Estimates, from a fitted model

Columns: ML-estimated forbidden gap [electron volts]; ML-estimated high-frequency dielectric constant; ML-estimated melting point [kelvin]
La2ZnS4 [Fd-3m, cubic]: 2.6, 6.1, 1656
La1.94Zn0.06O2Se: 3.6, 5.0, 2115
Ba2Gd0.8Ce0.2InSe5: 2.3, 6.1, 1485
SbSCl: 2.3, 7.5, 638
BiSeCl0.6I0.4: 1.3, 9.6, 823
CsKP2Se8: 2.3, 5.1, 726
Yb3Ce3Eu2Se12: 1.1, 9.1, 1608
AlBiF2.4Br3.6: 3.1, 3.57, 608